# Properties predicted by machine learning for known or invented materials (not first-principles results)

Compound  Space group  System  Functional  Remark  Result
Ag5In6  Immm  -  ML-r²SCAN  -  modulus of rigidity 15.6 GPa
Si0.39B0.22Al0.21Y0.18O0.938N0.505 glass  -  -  ML-r²SCAN  a learned potential made the glass  ε_s 8.8
Fm-3m NaCl(100) on P63/mmc SrIn2P2(0001)  -  -  ML-r2SCAN+rVV10  this method failed a lab check  work per unit area to separate the interface into two free surfaces 0.35 J/m^2
tetragonal WSi2(101)/orthorhombic CoAsS(100), lattice match 4  -  -  ML-r2SCAN+rVV10 with HSE06 band edges  this method failed a lab check  n-type barrier height 0.68 eV
body-centered cubic Mo(110)/rhombohedral SmSI(0001)  -  -  ML-r2SCAN+rVV10 with HSE06 band edges  this method failed a lab check; 4f levels left out  n-type barrier height 0.50 eV
CuZn(110) on rutile-type SiO2(100)  -  -  ML-r2SCAN+rVV10  this method failed a lab check  reversible work per unit area to separate the interface into two free surfaces 0.30 J/m^2
Ti2CoB2  P4/mbm  (112) surface  ML-r²SCAN  -  surface energy σ 3.14 J/m^2
boron in gold at 600 K  -  -  ML-r²SCAN  -  grain-boundary segregation free energy ΔG_seg -0.24 eV
ScZr2Co2  I4/mmm  -  ML-r²SCAN  -  modulus of rigidity 38.0 GPa
BaPdAl  C2221  (201) surface  ML-r²SCAN  -  work function φ 2.78 eV
TiAl3  I4/mmm  (114) face  an ML model of the study of adsorption in HSE06 (starting from r2SCAN's structures)  -  H adsorption energy (HSE06) -0.64 eV
Hf0.38La0.37Al0.25O1.188N0.335 glass  -  -  ML-r2SCAN with HSE06's shift  a learned potential made the glass; this method failed a lab check  predicted optical band gap (Tauc) 3.93 eV
Ge61Te5S34 glass  -  -  ML-r2SCAN+rVV10  a learned potential made the glass  density 4.25 g/cm³
TiV4Ga  Cmmm  (131) face  ML-r²SCAN  -  work function φ 4.54 eV
Sc3Co2Zn7  R-3m  -  ML-r²SCAN  -  modulus of rigidity 53 GPa
Mo3Sb7  Im-3m  (111) face  ML-r²SCAN  -  surface energy σ 0.89 J/m^2
La6GaGe2  Immm  -  ML-r²SCAN  -  free-carrier plasma frequency 1.43 eV
P63mc CdSe(11-20) on P-3m1 Ta2C(01-11)  -  -  ML-r2SCAN+rVV10  this method failed a lab check  work per unit area to separate the interface into two free surfaces 1.65 J/m^2
Y15Nb2Te3S2N3  P-6m2  -  ML-r²SCAN  -  free-carrier plasma frequency 1.69 eV
Au  Fm-3m  dilute Si solute  ML-r²SCAN  -  E_sol relative to the pure solute element 0.98 eV
TaNb6Ga  Pm-3  -  ML-r²SCAN  -  free-carrier plasma frequency 3.26 eV
LiSrPO4  P31c  -  ML-r²SCAN  -  static dielectric constant ε_0 7.8
Si0.87Ta0.13O1.401N0.443 glass  -  -  ML-HSE06  a learned potential made the glass  predicted band gap including tail states 3.56 eV
CsCl-type YAg(110) covered by hexagonal Mg(10-10), lattice match 4  -  -  ML-r2SCAN+rVV10  this method failed a lab check  work per unit area to separate the interface into two free surfaces 1.71 J/m^2